Approximate values: calculated results with some random noise added.

Our approximate r2SCAN+rVV10 with HSE06 band edges estimate of the ΔEc (ZrO2 relative to CuAlS2) for tetragonal ZrO2(100) on CuAlS2(110) is about -1.19 eV.
Modelling Sr in Pd at 400 K with approximate r2SCAN, one finds that the grain-boundary segregation free energy ΔG_seg is about -1.3 eV.
For the ΔEv (GeSe relative to BiVO4) for Pnma GeSe(001) on C2/c BiVO4(010), the approximate r2SCAN+rVV10 with HSE06 band edges value is 2.45 eV.
The approximate r2SCAN number for the E_bind (Mg(Al)′ + V(Al)× -> (Mg(Al)-V(Al))′, isolated defects minus complex) of V(Al)-Mg(Al) in theta-Al2O3 (remark: Mg_Al–v_Al can rearrange into a lower defect) is about -0.27 eV.
Evaluating the charge-state transition level (1−/2−) referenced to the VBM for a V(O) center in m-ZrO2 (remark: at or just beyond a band edge in HSE06) with approximate HSE06 gives 5.2 eV.
For KErS2(0001) on cubic HfO2(111) (remark: 4f levels left out), we find the approximate r2SCAN+rVV10 with HSE06 band edges ΔEc (KErS2 relative to HfO2) to be 2.5 eV.
Result for an interfacial S_Ge or S_Si defect in the Si0.75Ge0.25/Si(001) heterostructure (0.84×10¹⁴ cm⁻²) (remark: the alloy is an ordered stand-in), approximate r2SCAN level, E_seg (from bulk Si): about -0.1 eV.
Next is B in place of Al or Ga at the interface of Al0.25Ga0.75As on GaAs(001) (0.78×10¹⁴ per cm²), where approximate r2SCAN puts the E(solute at interface) − E(solute in bulk Al0.25Ga0.75As) at about -0.1 eV.
Checked the approximate HSE06 E_bind (neutral defects, isolated defects minus complex) for S(O)-Mg(Zn) in B4 ZnO and got about -0.52 eV.
Within approximate HSE06 + SOC, the ΔEv (Al0.125Ga0.875P0.5Sb0.5 relative to Ge) for the Al0.125Ga0.875P0.5Sb0.5/Ge heterojunction, strained to Ge (110) comes to -0.22 eV.
With approximate r2SCAN, the migration energy for two-dimensional diffusion in the (0 0 1) plane for diffusion of oxygen-site sulfur via oxygen vacancies in corundum Al2O3 (R-3c, q = 0) (remark: At the highest saddle the closed shell isn't the lowest electronic state) is about 4.67 eV.
